Machine-learning estimates, not calculations

Within surrogate r2SCAN meta-GGA, migration of the Mn interstitial in MgO (charge state 0) is found to have a migration barrier of 0.25 eV.
Within estimated HSE06 hybrid DFT, an As atom occupying a Si lattice site next to a Nb atom occupying a Si lattice site in Si2N2O (space group Cmc2_1, no. 36) (remark: shallow levels aren't counted) is found to have a transition level above valence band (+2/+1) of 2.45 eV.
Within ML-r2SCAN meta-GGA, migration of the Ru interstitial in ZnTe (charge state +2) is found to have a migration barrier of 1.05 eV.
Within ML-predicted HSE06 hybrid DFT, a S atom occupying a Sb lattice site next to a Cr interstitial in GaSb (remark: shallow levels aren't counted) is found to have a transition level above valence band (+2/+1) of 0.03 eV.
A C atom occupying a Cu lattice site next to a Ga atom occupying an O lattice site in cuprite Cu2O was studied in ML-predicted HSE06 hybrid DFT, where its binding energy (positive if they attract) (C_Cu(0) + Ga_O(-1) → C_Cu–Ga_O(-1)) equals 1.97 eV.
Within ML-estimated HSE06 hybrid DFT, C on O's site next to Mo on La's site in hexagonal La2O3 (space group P-3m1) (remark: shallow levels aren't counted) is found to have a transition level above valence band (+1/0) of 3.18 eV.
A Mg atom occupying a Zr lattice site next to a Li interstitial in monoclinic ZrO2 was studied in surrogate HSE06 hybrid DFT, where its binding energy (positive if they attract) (Fermi level at the host's own trapped hole's level) equals -0.02 eV.
Within ML-predicted HSE06 hybrid DFT, a K atom occupying a Ga lattice site next to a H interstitial in InGaZnO4 (space group P2/m, no. 10) (compositionally ordered alloy) is found to have a binding energy (positive if they attract) (Fermi level at the valence band's top) of 0.13 eV.
A Be atom occupying an In lattice site next to a N atom occupying an O lattice site in bixbyite In2O3 (space group Ia-3, no. 206) was studied in ML-HSE06 hybrid DFT (remark: shallow levels aren't counted), where its transition level above valence band (+3/+2) equals 1.22 eV.
Within ML-predicted HSE06 hybrid DFT, a B atom occupying a Si lattice site next to a Mn atom occupying a C lattice site in 3C-SiC (remark: shallow levels aren't counted) is found to have a transition level above valence band (+1/0) of 1.13 eV.
A substitutional B dopant next to a substitutional Pd dopant in Si was studied in surrogate HSE06 hybrid DFT, where its binding energy (positive if they attract) (Fermi level at mid-gap) equals 0.23 eV.
Within ML-estimated HSE06 hybrid DFT, a C atom occupying a S lattice site next to a Mn interstitial in 2H-MoS2 (space group P6_3/mmc, no. 194) (remark: shallow levels aren't counted) is found to have a transition level above valence band (+1/0) of 0.67 eV.
Within surrogate HSE06 hybrid DFT, a B atom occupying a Si lattice site next to a Hf atom occupying a Si lattice site in quartz (SiO2) (space group P3_221, no. 154) is found to have a binding energy (positive if they attract) (Fermi level at mid-gap) of 0.31 eV.
Within ML-predicted HSE06 hybrid DFT, Li on Ga's site next to Sr on Ga's site in wurtzite GaN (space group P63mc) is found to have a binding energy (positive if they attract) (Li_Ga(0) + Sr_Ga(0) → Li_Ga–Sr_Ga(0)) of 1.83 eV.
Within surrogate r2SCAN meta-GGA, migration of the P interstitial in Y2O3 (space group Ia-3, no. 206) (bixbyite, charge state +5) is found to have a migration barrier of 2.52 eV.
A Be atom occupying a Sn lattice site next to a Zr atom occupying a Sn lattice site in alpha-SnO was studied in ML-HSE06 hybrid DFT (remark: shallow levels aren't counted), where its transition level above valence band (-1/-2) equals 0.6 eV.
Within estimated HSE06 hybrid DFT, a Ga self-interstitial next to a Ga self-interstitial in β-Ga2O3 (space group C2/m, no. 12) is found to have a binding energy (positive if they attract) (Ga_i(+3) + Ga_i(+3) → Ga_i–Ga_i(+6)) of -2.08 eV.
Within estimated HSE06 hybrid DFT, migration of the Si interstitial in WS2 (space group P6_3/mmc, no. 194) (bulk 2H, charge state 0) is found to have a migration barrier of 1.06 eV.
Within ML-HSE06 hybrid DFT, a Te atom occupying an O lattice site next to a Ti atom occupying a Hf lattice site in HfO2 (space group Pca2_1, no. 29) (remark: shallow levels aren't counted) is found to have a transition level above valence band (+2/0) of 2.03 eV.
Within estimated HSE06 hybrid DFT, a Zn atom occupying an In lattice site next to a C interstitial in InP (remark: shallow levels aren't counted) is found to have a transition level above valence band (+1/0) of 1 eV.
A F atom occupying a Ge lattice site next to a Cu interstitial in zinc-blende SiGe (space group F-43m, no. 216) (compositionally ordered alloy) was studied in ML-estimated HSE06 hybrid DFT (remark: shallow levels aren't counted), where its transition level above valence band (+2/+1) equals 0.5 eV.
Mo on Al's site next to Sb on Al's site in alpha-Al2O3 (space group R-3c) was studied in ML-predicted HSE06 hybrid DFT (remark: shallow levels aren't counted), where its transition level below conduction band (-3/-4) equals 0.1 eV.
A Mn atom occupying a Si lattice site next to a Mn interstitial in zircon (ZrSiO4) was studied in surrogate HSE06 hybrid DFT, where its binding energy (positive if they attract) (Mn_Si(-1) + Mn_i(+2) → Mn_Si–Mn_i(+1)) equals 2.12 eV.
A La atom occupying an Al lattice site next to the N vacancy in AlN was studied in surrogate HSE06 hybrid DFT, where its binding energy (positive if they attract) (between neutral defects) equals 1.79 eV.
A C atom occupying an O lattice site next to a H interstitial in anatase TiO2 was studied in ML-predicted HSE06 hybrid DFT, where its binding energy (positive if they attract) (between neutral defects) equals 1.14 eV.
Within surrogate r2SCAN meta-GGA, migration of the Cl_As–V_As pair in AlAs (charge state -1) is found to have a migration barrier of 2.78 eV.
Within ML-predicted r2SCAN meta-GGA, migration of the Ge interstitial in YF3 (space group Pnma, no. 62) (orthorhombic, charge state +2) is found to have a migration barrier of 1.48 eV.
A Ca atom occupying a Sr lattice site next to a Cl atom occupying an O lattice site in tetragonal SrTiO3 was studied in surrogate HSE06 hybrid DFT, where its binding energy (positive if they attract) (Ca_Sr(0) + Cl_O(+1) → Ca_Sr–Cl_O(+1)) equals -0.05 eV.
Migration of the Sn interstitial in ZnSe (charge state 0) was studied in estimated r2SCAN meta-GGA, where its migration barrier equals 0.74 eV.
Within ML-predicted HSE06 hybrid DFT, a Na interstitial next to a Ni interstitial in ZnO is found to have a binding energy (positive if they attract) (between neutral defects) of 0.1 eV.
Within surrogate HSE06 hybrid DFT, a Sn atom occupying a Ga lattice site next to a N interstitial in GaAs (remark: shallow levels aren't counted) is found to have a transition level above valence band (+1/0) of 0.26 eV.
A Se atom occupying an As lattice site next to a Sn atom occupying a B lattice site in cubic BAs was studied in surrogate HSE06 hybrid DFT, where its binding energy (positive if they attract) (Se_As(-1) + Sn_B(+1) → Se_As–Sn_B(0)) equals 0.96 eV.